Estimated by a model fitted to DFT

Compound, Theory, Remark, Work of separation [J/m²]
SrHg(110) on a HfB2(10-11) substrate, ML-predicted r2SCAN+rVV10, -, 1.92
Cu3Sn(001) on a Ni3S2(01-12) substrate, ML-predicted r2SCAN+rVV10, -, 1.92
ThN(111) on a RbSmO2(0001) substrate, ML-predicted r2SCAN+rVV10, this method failed a lab check: work of separation, 0.55
Zr5Si3(10-10) on a Zr(0001) substrate, ML-predicted r2SCAN+rVV10, -, 3.72
Ta3Al2C(110) on a Na2Te(110) substrate, ML-predicted r2SCAN+rVV10, this method failed a lab check: work of separation, 1.03
PaIr3(111) on a Ti2AlN(0001) substrate, ML-predicted r2SCAN+rVV10, -, 5.82
Pd4S(100) on a GdScO3(110) substrate, ML-predicted r2SCAN+rVV10, this method failed a lab check: work of separation, 1.73
BaB2O4(11-20) on an AlNbO4(001) substrate, ML-predicted r2SCAN+rVV10, -, 0.69
TiSi2(001) (Cmcm) on a wurtzite CuI(10-10) substrate, ML-predicted r2SCAN+rVV10, this method failed a lab check: work of separation, 1.14
LaPd3(100) on a LuMg(110) substrate, ML-predicted r2SCAN+rVV10, -, 4.07
CoGe(001) on a Co2Al9(001) substrate, ML-predicted r2SCAN+rVV10, -, 3.67
ScSe(100) on a PtIn2(111) substrate, ML-predicted r2SCAN+rVV10, -, 1.12
Hf2N2S(0001) on a Li2Te(110) substrate, ML-predicted r2SCAN+rVV10, -, 0.67
hexagonal C(0001) on an Ag2SO4(001) substrate, ML-predicted r2SCAN+rVV10, this method failed a lab check: work of separation, 0.37
Ag(111)/Li3PO4(010) (lithiophosphate type) stack, ML-predicted r2SCAN+rVV10, this method failed a lab check: a work of adhesion's change between two substrates, 0.53
BeAl2O4(100) on an AgAlSe2(110) substrate, ML-predicted r2SCAN+rVV10, -, 1.96
Ti3InN(100) on a GaAs(100) substrate, ML-predicted r2SCAN+rVV10, this method failed a lab check: work of separation, 3
In(101)/Sc2Si2O7(110) (thortveitite type) stack, ML-predicted r2SCAN+rVV10, this method failed a lab check: a work of adhesion's change between two substrates, 0.42
TiB2(0001) on a CdAs2(100) substrate, ML-predicted r2SCAN+rVV10, this method failed a lab check: work of separation, 3.4
Sm(0001) on a La2O2Te(101) substrate, ML-predicted r2SCAN+rVV10, this method failed a lab check: work of separation, 1.08
InNbO4(010) on a Cs2O(0001) substrate, ML-predicted r2SCAN+rVV10, -, 0.44
Pm-3n V3Ge(110) on I4/mmm In(101), ML-predicted r2SCAN+rVV10, -, 2.88
Pbcn AlTaO4(010) on Cmcm CsCuO(110), ML-predicted r2SCAN+rVV10, -, 0.48
Fe3Al(100) on an InGaP2(001) [zincblende (100)] substrate, ML-predicted r2SCAN+rVV10, this method failed a lab check: work of separation, 3.06